## bilayer VOBr2
ML-r2SCAN+rVV10 results
remark: this method failed a lab check
separation work: 0.24 J/m2

## bilayer of MoZnTeO<sub>6</sub>
ML-r2SCAN+rVV10 results
remark: this method failed a lab check
separation work: 0.54 J/m2

## bilayer of NbOF<sub>3</sub>
ML-r2SCAN+rVV10 results
remark: this method failed a lab check
separation work: 0.34 J/m2

## bilayer of Re<sub>2</sub>CTe<sub>2</sub>
ML-r2SCAN+rVV10 results
remark: this method failed a lab check
separation work: 0.36 J/m2

## bilayer of MgFe<sub>2</sub>S<sub>4</sub>
ML-r2SCAN+rVV10 results
remark: this method failed a lab check
separation work: 0.34 J/m2

## bilayer of LuOBr
ML-r2SCAN+rVV10 results
remark: this method failed a lab check
separation work: 0.27 J/m2

## bilayer of LuTe<sub>3</sub>
ML-r2SCAN+rVV10 results
remark: this method failed a lab check
separation work: 0.39 J/m2

## bilayer of TeO<sub>2</sub>
ML-r2SCAN+rVV10 results
remark: this method failed a lab check
separation work: 0.45 J/m2

## bilayer of TiSSe<sub>4</sub>
ML-r2SCAN+rVV10 results
remark: this method failed a lab check
separation work: 0.30 J/m2

## bilayer of TlSiTe<sub>3</sub>
ML-r2SCAN+rVV10 results
remark: this method failed a lab check
separation work: 0.31 J/m2

## bilayer of SrI<sub>2</sub>
ML-r2SCAN+rVV10 results
remark: this method failed a lab check
separation work: 0.18 J/m2

## bilayer of CdTe<sub>2</sub>I
ML-r2SCAN+rVV10 results
remark: this method failed a lab check
separation work: 0.28 J/m2

## bilayer of ZnSTe<sub>3</sub>
ML-r2SCAN+rVV10 results
remark: this method failed a lab check
separation work: 0.34 J/m2

## bilayer NiCoSe2
ML-r2SCAN+rVV10 results
remark: this method failed a lab check
separation work: 0.42 J/m2

## bilayer of MgTiSe<sub>3</sub>
ML-r2SCAN+rVV10 results
remark: this method failed a lab check
separation work: 0.31 J/m2

## bilayer of CuS
ML-r2SCAN+rVV10 results
remark: this method failed a lab check
separation work: 0.38 J/m2